TeP3Au3SeS2 in Cmcm, No. 63 was studied in ML-r2SCAN, where its Pugh's ratio B/G equals 2.63.
Within ML-r²SCAN+U, Nb3Cd6GaFe2O18 in P3m1, No. 156 is found to have a Pugh's ratio B/G of 2.71.
CrSb10O18 in P2_1/c, No. 14 was studied in ML-r2SCAN, where its Pugh's ratio B/G equals 1.38.
zinc orthosilicate (Zn2SiO4) in I-42m, No. 121 was studied in ML-r²SCAN+rVV10, where its Pugh's ratio B/G equals 2.94.
Ca3MgZn8 in R3m, No. 160 was studied in ML-r2SCAN, where its Pugh's ratio B/G equals 1.91.
La3IrAl3Ge2 in P-62m was studied in ML-r2SCAN, where its Pugh's ratio B/G equals 1.67.
Within ML-r2SCAN, Y2Hf11Al3Ir2 in P4/mmm is found to have a Pugh's ratio B/G of 2.17.
Within ML-r²SCAN+rVV10, Rb2ScNb2Sb2AuS17 in P2_1/c, No. 14 is found to have a Pugh's ratio B/G of 1.91.
Ca5OS4 in I4, No. 79 was studied in ML-r²SCAN+rVV10, where its Pugh's ratio B/G equals 1.42.
Within ML-r²SCAN+rVV10, Be3OTe2 in C2/c, No. 15 is found to have a Pugh's ratio B/G of 1.57.
Sc10Fe5Si6Ge4 in C2/m, No. 12 was studied in ML-r2SCAN, where its Pugh's ratio B/G equals 1.45.
Ac2CrSbO6 in C2/m, No. 12 was studied in ML-r²SCAN+U, where its Pugh's ratio B/G equals 2.54.